# Estimates from a network trained on simulations

intermetallic La4Ni2Ag [Cmcm] was studied in ML-r2SCAN, where its cohesive energy Ec including the spin-orbit interaction equals 4.12 eV atom⁻¹.
Within ML-r2SCAN, silver palladium iridium oxide (AgPdIrO6) [P-31c] is found to have a cohesive energy Ec including the spin-orbit interaction of 3.82 eV atom⁻¹.
yttrium magnesium cobalt antimonide (Y2MgCoSb) [P4/mmm] was studied in ML-r2SCAN+rVV10, where its cohesive energy Ec including the spin-orbit interaction equals 4.15 eV atom⁻¹.
intermetallic Sc10AlGa3Cu4 [P2_1] was studied in ML-r2SCAN, where its cohesive energy Ec including the spin-orbit interaction equals 4.18 eV atom⁻¹.
Within ML-r2SCAN, intermetallic Ir4Zn [I4/m] is found to have a cohesive energy Ec including the spin-orbit interaction of 5.51 eV atom⁻¹.
barium indium telluride (Ba2InTe4) [C2/m] was studied in ML-r2SCAN+rVV10, where its cohesive energy Ec including the spin-orbit interaction equals 3.55 eV atom⁻¹.
intermetallic Ni8Pt [I-42m] was studied in ML-r2SCAN, where its cohesive energy Ec including the spin-orbit interaction equals 4.66 eV atom⁻¹.
Within ML-r2SCAN, scandium gallium antimonide (Sc2GaSb) [P2_1/c] is found to have a cohesive energy Ec including the spin-orbit interaction of 4.17 eV atom⁻¹.
platinum indium sulfide (Pt3In2S2) [R-3m] was studied in ML-r2SCAN, where its cohesive energy Ec including the spin-orbit interaction equals 4.14 eV atom⁻¹.
Zn2SbS [R3] was studied in ML-r2SCAN+rVV10, where its cohesive energy Ec including the spin-orbit interaction equals 2.61 eV atom⁻¹.
Within ML-r2SCAN, intermetallic CaSc3 [Pm-3m] is found to have a cohesive energy Ec including the spin-orbit interaction of 3.41 eV atom⁻¹.
Within ML-r2SCAN, intermetallic YIr2 [Fd-3m] is found to have a cohesive energy Ec including the spin-orbit interaction of 6.48 eV atom⁻¹.
Within ML-r2SCAN, Zr8Sn2Si [C2/m] is found to have a cohesive energy Ec including the spin-orbit interaction of 5.49 eV atom⁻¹.
Within ML-r2SCAN, Cu3Bi(PO4)4 [Pm] is found to have a cohesive energy Ec including the spin-orbit interaction of 4.69 eV atom⁻¹.
Within ML-r2SCAN, ordered Ti0.5Hf2.5Ta [I4/mmm] is found to have a cohesive energy Ec including the spin-orbit interaction of 6.17 eV atom⁻¹.
lanthanum nickel palladium phosphide (La2Ni4PdP3) [Cmmm] was studied in ML-r2SCAN, where its cohesive energy Ec including the spin-orbit interaction equals 5.00 eV atom⁻¹.
Within ML-r2SCAN, intermetallic Nb5Pt3 [Cmmm] is found to have a cohesive energy Ec including the spin-orbit interaction of 6.42 eV atom⁻¹.
Within ML-r2SCAN, intermetallic Pt3Ir2Hg2 [C2/m] is found to have a cohesive energy Ec including the spin-orbit interaction of 4.16 eV atom⁻¹.
intermetallic Y6RhW2 [Pnma] was studied in ML-r2SCAN+rVV10, where its cohesive energy Ec including the spin-orbit interaction equals 5.30 eV atom⁻¹.
Within ML-r2SCAN, lithium lead zirconium oxide (Li2PbZrO4) [Pmn2_1] is found to have a cohesive energy Ec including the spin-orbit interaction of 5.13 eV atom⁻¹.
Within ML-r2SCAN, Cr4CoPt [C2/m] is found to have a cohesive energy Ec including the spin-orbit interaction of 3.99 eV atom⁻¹.
ZnCo6Cu2Ir [P-3] was studied in ML-r2SCAN, where its cohesive energy Ec including the spin-orbit interaction equals 4.27 eV atom⁻¹.
CsZr9O6N6 [I4mm] was studied in ML-r2SCAN, where its cohesive energy Ec including the spin-orbit interaction equals 6.91 eV atom⁻¹.
Within ML-r2SCAN, thallium manganese tantalum selenide (Tl2Mn2TaSe6) [C2/m] is found to have a cohesive energy Ec including the spin-orbit interaction of 3.62 eV atom⁻¹.
Within ML-r2SCAN, Ca2Ta2Ga5Ge4Rh4Au [P4/mmm] is found to have a cohesive energy Ec including the spin-orbit interaction of 4.59 eV atom⁻¹.
Within ML-r2SCAN, intermetallic Zr11Ru4Pd9 [Cmmm] is found to have a cohesive energy Ec including the spin-orbit interaction of 5.76 eV atom⁻¹.
Within ML-r2SCAN+rVV10, C6H18F2As6Pt [P2_1/c] is found to have a cohesive energy Ec including the spin-orbit interaction of 3.70 eV atom⁻¹.
Within ML-r2SCAN, Zr2YbN [P63/mmc] is found to have a cohesive energy Ec including the spin-orbit interaction of 5.53 eV atom⁻¹.
Within ML-r2SCAN, titanium tantalum selenide (TiTaSe4) [P2/m] is found to have a cohesive energy Ec including the spin-orbit interaction of 4.82 eV atom⁻¹.
AlGa2Cu6As3Se12 [P4/mmm] was studied in ML-r2SCAN+rVV10, where its cohesive energy Ec including the spin-orbit interaction equals 3.44 eV atom⁻¹.
Within ML-r2SCAN, Pd15Sn4Sb [P4/mmm] is found to have a cohesive energy Ec including the spin-orbit interaction of 4.31 eV atom⁻¹.
VPt5Si [R-3m] was studied in ML-r2SCAN, where its cohesive energy Ec including the spin-orbit interaction equals 5.61 eV atom⁻¹.